# Learned estimates of DFT results (not first-principles results)

Ag2CdSiTeS3 [Cm], Si-site P by an ML model of the study of a defect (r²SCAN, against HSE06's band edges) (remark: further charges may be stable) → defect formation energy at mid-gap under the most favorable growth conditions 1.1 eV
Sr6Ca2CdSn3Te12 (132) surface [Imm2], from the bulk band edges by ML-r²SCAN → IP 4.2 eV